# Approximate values from a learned model (not calculations)

At the ML-r2SCAN with HSE06 band edges level, an As_S center in AgAlP2S6 in Fdd2 (remark: further charges may be stable) shows a transition level below conduction band (0/-1) of 1.60 eV.
According to ML-r2SCAN with HSE06 band edges, Al on Ge's site in Be2Ge2As3P in C2 (remark: further charges may be stable) has a transition level below conduction band (0/-1) of 1.29 eV.
At the ML-HSE06 level, a N_O center in BaBi2B4O10 in P21/c (remark: further charges may be stable) shows a transition level below conduction band (0/-1) of 2.95 eV.
At the ML-DD-RSH-CAM level, a Vac_Zn center in ZnInBiSe4 in Cmcm (remark: further charges may be stable) shows a transition level below conduction band (0/-1) of 0.98 eV.
At the ML-DD-RSH-CAM level, a Vac_Ba center in Ba2TiO3F2 in P4/nmm (remark: further charges may be stable) shows a transition level below conduction band (0/-1) of 4.03 eV.
According to ML-DD-RSH-CAM, an Al_Cu center in Al4CuO7 in Pmn21 (remark: further charges may be stable) has a transition level below conduction band (0/-1) of 0.99 eV.
At the ML-r2SCAN+rVV10 with HSE06 band edges level, an In_Y center in Y2In2Ge2TeS12 in Pca21 (remark: further charges may be stable) shows a transition level below conduction band (0/-1) of 0.50 eV.
According to ML-HSE06, a H_i center in Pb2ZrTiO6 (lead zirconate titanate 50/50) in P4mm (remark: further charges may be stable) has a transition level below conduction band (0/-1) of 0.22 eV.
At the ML-r2SCAN+rVV10 with HSE06 band edges level, Sr on W's site in WSeS in P63mc (remark: further charges may be stable) shows a transition level below conduction band (0/-1) of 1.10 eV.
At the ML-DD-RSH-CAM level, a F_O center in C6H4CuNO3 in P21/c (remark: further charges may be stable) shows a transition level below conduction band (0/-1) of 0.80 eV.
According to ML-r2SCAN with HSE06 band edges, O on P's site in Ca2BeP2 in P3m1 (remark: further charges may be stable) has a transition level below conduction band (0/-1) of 0.01 eV.
According to ML-r2SCAN with HSE06 band edges, a N_Ga center in Ni2GaPN4 in I-4 (remark: further charges may be stable) has a transition level below conduction band (0/-1) of 1.21 eV.
According to ML-HSE06, a Ho substitutional on Na in BNa₃P₂ in P2₁/c (remark: further charges may be stable; 4f levels left out) has a transition level below conduction band (0/-1) of 0.34 eV.
At the ML-r2SCAN+rVV10 with HSE06 band edges level, N on Te's site in LaBi3Te6 in P21/m (remark: further charges may be stable) shows a transition level below conduction band (0/-1) of 1.07 eV.
At the ML-HSE06 level, interstitial H in Cs2Te3 in Cmc21 (remark: further charges may be stable) shows a transition level below conduction band (0/-1) of 0.16 eV.
According to ML-r2SCAN+rVV10 with HSE06 band edges, a Vac_Sc center in ScAsSe3S in P-1 (remark: further charges may be stable) has a transition level below conduction band (0/-1) of 0.72 eV.
At the ML-r2SCAN with HSE06 band edges level, a N_O center in MgO (magnesium monoxide) in P63mc (remark: further charges may be stable) shows a transition level below conduction band (0/-1) of 2.54 eV.
At the ML-r2SCAN with HSE06 band edges level, a Pb_Bi center in AgBiSCl2 in Cmcm (remark: further charges may be stable) shows a transition level below conduction band (0/-1) of 1.85 eV.
At the ML-r2SCAN+rVV10 with HSE06 band edges level, a Fe_Ga center in GaAlS3 in P3c1 (remark: further charges may be stable) shows a transition level below conduction band (0/-1) of 1.57 eV.
According to ML-r2SCAN+rVV10 with HSE06 band edges, a Cl_Se center in CsAs2Se3 in Pnma (remark: further charges may be stable) has a transition level below conduction band (0/-1) of 0.75 eV.
At the ML-DD-RSH-CAM level, an O_Zn center in ZnO (zinc monoxide) in P63mc (remark: further charges may be stable) shows a transition level below conduction band (0/-1) of 1.04 eV.
According to ML-r2SCAN with HSE06 band edges, Na on Cd's site in Ag2CdGeTe4 in Pmn21 (remark: further charges may be stable) has a transition level below conduction band (0/-1) of 0.72 eV.
At the ML-HSE06 level, a N_Se center in Ge4Se9 in Pca21 (remark: further charges may be stable) shows a transition level below conduction band (0/-1) of 1.50 eV.
At the ML-r2SCAN+rVV10 with HSE06 band edges level, a vanadium substitutional on Sn in MgZnSn2As4 in I-4 (remark: further charges may be stable) shows a transition level below conduction band (0/-1) of 0.69 eV.
According to ML-r2SCAN with HSE06 band edges, a Vac_O center in Ca4LaO(BO3)3 (lanthanum calcium oxoborate) in Cm (remark: further charges may be stable) has a transition level below conduction band (0/-1) of 0.56 eV.
According to ML-HSE06, a Pd_Y center in AcY3In4N8 in Cc (remark: further charges may be stable) has a transition level below conduction band (0/-1) of 0.77 eV.
According to ML-HSE06, O on Te's site in CaCuCrTe3 in P21/m (remark: further charges may be stable) has a transition level below conduction band (0/-1) of 0.15 eV.
At the ML-DD-RSH-CAM level, a Vac_S center in Pb2HgSiSe2S2 in Fmm2 (remark: further charges may be stable) shows a transition level below conduction band (0/-1) of 0.18 eV.
At the ML-r2SCAN+rVV10 with HSE06 band edges level, a P_i center in Ga4Sb3P in P-43m (remark: further charges may be stable) shows a transition level below conduction band (0/-1) of 0.25 eV.
According to ML-r2SCAN with HSE06 band edges, a H_i center in Sr2SF2 in I4/mmm (remark: further charges may be stable) has a transition level below conduction band (0/-1) of 1.75 eV.
According to ML-HSE06, a Ca_Cd center in Ca3Cd3PdO8 in R-3m (remark: further charges may be stable) has a transition level below conduction band (0/-1) of 0.17 eV.
According to ML-DD-RSH-CAM, a N_O center in Ca3In2Si3O12 in Ia-3d (remark: further charges may be stable) has a transition level below conduction band (0/-1) of 3.25 eV.